Surrogate-model predictions for real and hypothetical materials.

compound  method  remark  electron barrier from the first layer into the second [eV]
In0.375Al0.1875Ga0.4375As/In0.4375Al0.1875Ga0.375As heterojunction, (001) orientation, at the in-plane lattice constant of InP  ML-HSE06 + SOC  this method failed a lab check  -0.03
AlxGa1−xP (x = 0.25)/AlAs1−xPx (x = 0.4375) heterojunction, (001) orientation, at the in-plane lattice constant of InSb  ML-HSE06 + SOC  this method failed a lab check  0.28
MgxZn1−xO (x = 0.125)/Mg0.25Cd0.25Zn0.5O heterojunction, (0001) orientation, at the in-plane lattice constant of Mg0.3125Zn0.6875O  ML-HSE06 + SOC  this method failed a lab check  -0.42
InAs/In0.1875Al0.6875Ga0.125P heterojunction, (110) orientation, at the in-plane lattice constant of GaAs  ML-HSE06 + SOC  this method failed a lab check  0.67